Estimates, from a fitted model

# ML-estimated linear thermal expansion coefficient [10⁻⁶/K]; ML-estimated thermal conductivity [W/(m K)]
FeO₈RbS₂ is 14.3, 3.2
Cd₂Si is 16.2, 7.4
O₇SnV₂ is -0.9, 5.4
O₈SnW₂ is -6.0, 4.5
Fm-3m Ni0.19Zn0.81O is 13.2, 5.9
CsO₈S₂Yb is 15.2, 2.5
P63/mmc Ta3Ge2 is 8.3, 9
NbCoSb is 10.0, 10
Cd2InAgSe4 is 4.0, 1.5
NaSnBH6 is 28.3, 1.9
Co₃Mn₂O₈Zn is 11.0, 3.7
Cl₃RbSr is 31.5, 1.3
KLuO₈S₂ is 19.0, 2.4
Zn₀.₅₆Cu₁.₄₄ is 17.5, 170
Cl₇KTl₂ is 32.7, 0.58
Eu4S7 is 13.6, 1.9
Ni₀.₁Zn₀.₉O (Fm3̄m, #225) is 8.8, 7.2
IF3 is 35.3, 1.1
B₂Ge₃Yb is 10.3, 16
Ta₀.₀₈Cr₂.₉₂B₄ (Immm, #71) is 8.7, 27
Hf₀.₃₃N₀.₅₅V₀.₆₇ is 7.7, 15
MnNiO₆Se₂ is 14.0, 2.2
CrN0.582C0.388 is 9.9, 15
Cu0.08Lu0.92 is 10.9, 13
Ba₂CeO₄ is 10.4, 2.2
ordered Cr₃Si₀.₅Ge₀.₅C₂ is 10.0, 10
Co₃F₉Ru is 12.1, 3.0
Na2Ge2O5 is 12.0, 3.8
La₄O₁₂Si₃ is 8.3, 3.1
Ga₂O₇Sm₂Sr is 10.0, 2.8
CeO₀.₃₃F₀.₆₇BiS₂ is 16.0, 0.8
Be₂GeMnO₅ is 7.3, 4.8